Properties predicted by machine learning for materials that may not exist (not calculations):

Calculations on the LaAlO3–CaZrO3 heterointerface (substrate: SrHfO3(001)) with an ML model of a dielectric-dependent hybrid+SOC (remark: this method failed a lab check) yield a conduction band offset of CaZrO3 with respect to LaAlO3 of 0.49 eV.
Calculations on the Cs3Y3PuSe8 (01-15) surface in R-3m with ML-r2SCAN+rVV10 yield a surface energy σ of 0.48 J/m².